# Estimates from a network trained on simulations for real and hypothetical materials (not first-principles results)

ML-r²SCAN gives triclinic CdO4SrTi (#2) (remark: without LO-TO splitting) a highest Γ-point phonon frequency of 815 1/cm.
ML-r2SCANh gives CuAu3O8 (P-62m) (remark: without LO-TO splitting) a highest Γ-point phonon frequency of 744 1/cm.
ML-r²SCAN predicts that triclinic Mg3Ni3O4S4Zn2 (#1) (remark: without LO-TO splitting) has a highest Γ-point phonon frequency of 558 1/cm.
ML-HSE06+D3 gives rhombohedral P2SSe2 (#166) (remark: without LO-TO splitting) a highest Γ-point phonon frequency of 376 1/cm.
ML-r²SCAN gives Sc6Mn2RuO18 (Cmmm) (remark: without LO-TO splitting) a highest Γ-point phonon frequency of 775 1/cm.
ML-r2SCAN+rVV10 predicts that monoclinic AsSe6Te2 (#12) (remark: without LO-TO splitting) has a highest Γ-point phonon frequency of 243 1/cm.
ML-r²SCAN predicts that LiBi2S3Cl (P21/m) (remark: without LO-TO splitting) has a highest Γ-point phonon frequency of 338 1/cm.
ML-r2SCAN+U gives quadruple perovskite Cu3Fe4LaO12 (remark: without LO-TO splitting) a highest Γ-point phonon frequency of 601 1/cm.
ML-r2SCAN+rVV10 predicts that CdAl2Te4 (I-4) (remark: without LO-TO splitting) has a highest Γ-point phonon frequency of 330 1/cm.
ML-PBE0 gives cubic BaGa8La8O48Sr7Zr8 (#216) (remark: without LO-TO splitting) a highest Γ-point phonon frequency of 784 1/cm.
ML-r²SCAN gives monoclinic Al2Cu2O5 (#15) (remark: without LO-TO splitting) a highest Γ-point phonon frequency of 786 1/cm.
ML-r²SCAN predicts that orthorhombic N2O9Sc4SiTa3 (#38) (remark: without LO-TO splitting) has a highest Γ-point phonon frequency of 843 1/cm.